# Approximate values from a learned model for real and hypothetical materials

| formula | symmetry | case | theory | remark | result |
|---|---|---|---|---|---|
| francium lanthanum chromium oxide (Fr<sub>6</sub>LaCr<sub>5</sub>O<sub>13</sub>) | R3m | - | ML-r2SCAN+U | - | B<sub>0</sub> 57 GPa |
| potassium sodium telluride (KNaTe) | Pnma | Mg<sub>Na</sub> | ML-HSE06 | further charges may be stable | (0/+) level relative to the valence band maximum 2.87 eV |
| barium rhodium zirconium oxide (Ba<sub>3</sub>Rh<sub>2</sub>ZrO<sub>9</sub>) | P6<sub>3</sub>/mmc | (11-24) face | ML-RPBE | - | S adsorption energy (RPBE) -0.48 eV |
| Ta<sub>2</sub>Zr<sub>3</sub>Hf<sub>2</sub>ZnO<sub>16</sub>(001) surface | P1 | - | ML-r2SCAN | - | valence band maximum below the vacuum level 7.42 eV |
| ScPd5Sn | P4/mmm | Pd migration by the interstitial mechanism, path: the easiest | ML-r2SCAN on a learned potential's paths | - | migration energy 0.48 eV |
| hexagonal Hf(0001)/emplectite BiCuS<sub>2</sub>(001) interface | - | - | ML-r2SCAN+rVV10 with HSE06 band edges | this method failed a lab check | n-type barrier height 0.12 eV |
| Si(110)–CrSi interface | - | - | ML-r2SCAN | - | γ<sub>int</sub> 1.58 J/m2 |
| Re(0001)/BiOCl(001) (matlockite structure) interface | - | - | ML-r2SCAN+rVV10 with HSE06 band edges | - | n-type barrier height -0.06 eV |
| a-Al<sub>0.6</sub>Sc<sub>0.4</sub>O<sub>1.5</sub> | - | - | an ML model of a learned potential | - | mass density ρ<sub>m</sub> 3.34 g/cc |
| SnTiBO<sub>3</sub>N | P3 | - | ML-r2SCAN | - | effective mass of holes 0.75 m_e |
| Sr<sub>2</sub>Sb<sub>2</sub>O<sub>7</sub> (strontium pyroantimonate) | P-1 | - | ML-r2SCAN | - | ion-clamped dielectric constant (r²SCAN) 3.42 |
| rhombohedral Ba<sub>2</sub>PCl(0001) grown on α-CdP<sub>2</sub>(100) | - | - | ML-r2SCAN+rVV10 | this method failed a lab check | work of separation 0.46 J/m2 |
| ScAs on Si(111), with segregated Sb | - | - | ML-r2SCAN | - | γ<sub>int</sub> 0.92 J/m2 |
| yttrium ruthenium germanide (YRu<sub>2</sub>Ge<sub>3</sub>) | Cmcm | Y and Ru on each other's sites, charge: 0 | ML-r2SCAN | - | swap energy ΔE<sub>swap</sub> for two nearby atoms 3.34 eV |
| potassium sodium gallium fluoride (K<sub>2</sub>NaGaF<sub>6</sub>) | P-3m1 | - | ML-r2SCAN | - | average electron effective mass 0.59 m_e |
| Y<sub>3</sub>Ga<sub>2</sub>Al<sub>3</sub> intermetallic | Cmcm | (041) face | ML-r2SCAN | - | workfunction 3.32 eV |